At the ML-HSE06 with spin–orbit coupling level, the Ga0.3125In0.6875As/In0.125Al0.8125Ga0.0625Sb heterojunction grown on GaSb(001) (remark: this method failed a lab check) shows a valence band offset Ev(first layer) − Ev(second layer) of -0.21 eV.

At the ML-HSE06 with spin–orbit coupling level, the Ga0.375Al0.625N/In0.0625Al0.4375Ga0.5N heterojunction grown on In0.3125Al0.6875N(0001) (remark: this method failed a lab check) shows a valence band offset Ev(first layer) − Ev(second layer) of -0.06 eV.